Neural-network predictions (not simulated directly)

Within ML-r²SCAN, non-crystalline Co₀.₄₈Zr₀.₂₇Mo₀.₂₂Cr₀.₀₃ (remark: a learned potential made the glass) is found to have a mass density (ρ) of 8.37 g/cm3.
amorphous Se61Sn24Ga15 oxide was studied in ML-r²SCAN+rVV10 (remark: a learned potential made the glass), where its mass density (ρ) equals 4.64 g/cm3.
non-crystalline Co₀.₆₂B₀.₃₃Zr₀.₀₅ was studied in ML-r²SCAN (remark: a learned potential made the glass), where its mass density (ρ) equals 7.86 g/cm3.
Within ML-r²SCAN+rVV10, Nb₀.₆₆Mg₀.₂₈La₀.₀₆O₂.₀₂ glass (remark: a learned potential made the glass) is found to have a mass density (ρ) of 4.51 g/cm3.
amorphous W84B16 oxynitride with 19% N was studied in ML-r²SCAN+rVV10 (remark: a learned potential made the glass), where its mass density (ρ) equals 6.10 g/cm3.
Ge₀.₈₃Si₀.₁₇ glass was studied in ML-r²SCAN+rVV10 (remark: a learned potential made the glass), where its mass density (ρ) equals 5.07 g/cm3.
Within ML-r²SCAN+rVV10, Te₀.₄₆Lu₀.₃₇Hf₀.₁₇O₁.₈₁ glass (remark: a learned potential made the glass) is found to have a mass density (ρ) of 7.16 g/cm3.
Se₀.₆₅Sb₀.₂Ge₀.₁₅ glass was studied in ML-r²SCAN+rVV10 (remark: a learned potential made the glass), where its mass density (ρ) equals 4.71 g/cm3.
Within ML-r²SCAN, non-crystalline Ir₀.₆₅Cr₀.₂₅B₀.₁ (remark: a learned potential made the glass) is found to have a mass density (ρ) of 15.07 g/cm3.
Within ML-r²SCAN+rVV10, amorphous W61Bi39 oxide (remark: a learned potential made the glass) is found to have a mass density (ρ) of 6.84 g/cm3.
Se₀.₅₄Ge₀.₂₆P₀.₁₁In₀.₀₉ glass was studied in ML-r²SCAN+rVV10 (remark: a learned potential made the glass), where its mass density (ρ) equals 4.54 g/cm3.
In₀.₅₉Ga₀.₂₉Sn₀.₀₈Hf₀.₀₄O₁.₅₆ glass was studied in ML-r²SCAN+rVV10 (remark: a learned potential made the glass), where its mass density (ρ) equals 6.58 g/cm3.
Within ML-r²SCAN, non-crystalline Fe₀.₆₇Y₀.₂₄B₀.₀₉ (remark: a learned potential made the glass) is found to have a mass density (ρ) of 6.19 g/cm3.
Within ML-r²SCAN+rVV10, S₀.₈₄Si₀.₁₆ glass (remark: a learned potential made the glass) is found to have a mass density (ρ) of 2.05 g/cm3.
silicon strontium barium oxynitride glass (Si₀.₆₄Sr₀.₂₃Ba₀.₁₃O₁.₃₆₂N₀.₁₈₆) was studied in ML-r²SCAN+rVV10 (remark: a learned potential made the glass), where its mass density (ρ) equals 3.51 g/cm3.
Within ML-r²SCAN+rVV10, Al₀.₉₆Te₀.₀₃Ge₀.₀₁O₁.₅₂ glass (remark: a learned potential made the glass) is found to have a mass density (ρ) of 3.34 g/cm3.